Compound	Symmetry	Method	Estimated band-gap energy [eV]
triclinic CaMgIn3FeS8	P-1, No. 2	ML-r2SCAN	1.2